Machine-learning estimates, not calculations

| Formula | Functional | Remark | Interface separation energy [J m⁻²] |
|---|---|---|---|
| Pm-3m YZn(110) on top of P4/mmm MnIr(110) | surrogate r²SCAN+rVV10 | - | 3.58 |
| I4/m Ti5Se4(100) on P-3m1 Ba3MgNb2O9(11-20) | surrogate r²SCAN+rVV10 | this method failed a lab check: work of separation | 1.1 |
| P-3m1 Cs2PtC2(10-10) on top of P6_3mc InN(10-10) | surrogate r²SCAN+rVV10 | - | 0.63 |
| Fd-3m LaNi2(100) on P6/mmm YCu5(10-10) | surrogate r²SCAN+rVV10 | - | 2.67 |
| P4_2/mnm MoO2(001) on top of P4_32_12 Y2Ge2O7(001) | surrogate r²SCAN+rVV10 | this method failed a lab check: work of separation | 1.75 |
| P2_1/m TaSe3(10-2) on top of P6/mmm YSi2(11-20) | surrogate r²SCAN+rVV10 | - | 0.76 |
| P4_2/mnm GeO2(100) on top of P-4m2 Si3Ge(210) [diamond structure (310)] | surrogate r²SCAN+rVV10 | - | 1.14 |
| Fm-3m YSe(100) on Fddd TiSi2(010) | surrogate r²SCAN+rVV10 | - | 1.53 |
| P3_221 SiO2(01-11) on top of I-42d CdSnP2(110) | surrogate r²SCAN+rVV10 | - | 0.93 |
| Pm-3m PaIr3(100) on top of F-43m CdSe(100) | surrogate r²SCAN+rVV10 | this method failed a lab check: work of separation | 2.11 |
| P-3m1 Co2AlSi2(0001) on Cmc21 Ag2GeS3(010) | surrogate r²SCAN+rVV10 | this method failed a lab check: work of separation | 1.36 |
| Pm-3m TbZn(110) on top of P3_121 GaPO4(10-10) | surrogate r²SCAN+rVV10 | this method failed a lab check: work of separation | 1.73 |